Surrogate-model predictions

Task: estimate the estimated r2SCAN+rVV10 result for Pb(111) on In2O3(01−12) (corundum structure) (remark: this method failed a lab check: a work of adhesion's change between two substrates).
Answer: work of separation W_sep 0.93 J/m²

Task: estimate the estimated r2SCAN+rVV10 result for Cu3Au(111) [Pm-3m]/CoPt(100) [P4/mmm].
Answer: work of separation W_sep 3.19 J/m²

Task: estimate the estimated r2SCAN+rVV10 result for FeSe2(001) [Pnnm]/ZrO2(001) [P4_2/nmc].
Answer: work of separation W_sep 0.94 J/m²

Q: What does estimated r2SCAN+rVV10 give for P63/mmc Hf3Al3C5(0001) on Pm-3m YAg(111)?
A: The work of separation W_sep is 2.56 J/m².

Q: What does estimated r2SCAN+rVV10 give for PbClF(001) [P4/nmm]/FeP2(101) [Pnnm]?
A: The work of separation W_sep is 0.59 J/m².

Task: estimate the estimated r2SCAN+rVV10 result for Nb5Ge3(110) [I4/mcm]/HfO2(100) [Pca2_1] (remark: this method failed a lab check: work of separation).
Answer: work of separation W_sep 2 J/m²

Q: What does estimated r2SCAN+rVV10 give for BaTe3(101) [P-42_1m]/PbBr2(001) [Pnma]?
A: The work of separation W_sep is 0.44 J/m².

Q: What does estimated r2SCAN+rVV10 give for Fd-3m LaRh2(100) on P63/mmc Hf(0001)?
A: The work of separation W_sep is 4.14 J/m².